Estimates, from a fitted model

For each compound: ML-estimated T_m [kelvin]; ML-estimated thermal conductivity λ [W/(m K)]; ML-estimated Young's modulus [GPa]
Cs3Nd2Cl9 = 1000, 0.63, 23.1
Rb3ScBr6 = 950, 0.66, 18.3
Cd0.99Ca0.01O2H0.24 = 1100, 2.3, 77
Ta2ZnN4 = 2000, 8, 291
PdCl4 (Cmmm) = 390, 3.4, 21.5
cubic YGe2 (Fd-3m) = 1300, 13, 82
Na2ZnGeS4 = 1100, 1.6, 39.0
Rh7Pb2 = 1500, 16, 177